melt-quenched amorphous (SiO₂)₀.₇₄₂(B₂O₃)₀.₁₈₂(Ta₂O₅)₀.₀₇₅ | ML-r2SCAN+rVV10 (remark: a learned potential made the glass) | density ρ: 2.81 g cm⁻³
melt-quenched amorphous Ge₀.₄₄Si₀.₃₁Ca₀.₂₅O₁.₁₀₅N₀.₄₃ | ML-r2SCAN+rVV10 (remark: a learned potential made the glass) | density ρ: 3.64 g cm⁻³